Estimated by a model fitted to DFT

When F_O–Fe_Hf in monoclinic HfO2 is calculated with ML-HSE (remark: shallow levels aren't counted), the trap level Et − Ev (+1/0) is 0.81 eV.
When Li_Al–V_O in θ-Al2O3 is calculated with ML-estimated HSE (remark: shallow levels aren't counted), the trap level Et − Ev (+1/0) is 0.43 eV.